Predictions of a model fitted to DFT for real and hypothetical materials (not calculations).

formula; method; remark; conduction band lineup (Zn0.25Mg0.75Se0.75Te0.25 measured from Zn0.1875Cd0.8125Se) [eV]
ZnxCd1−xSe (x = 0.1875)/Zn0.25Mg0.75Se0.75Te0.25 heterojunction grown on Zn0.25Cd0.75Se(001); ML-HSE06+SOC; this method failed a lab check; 1.02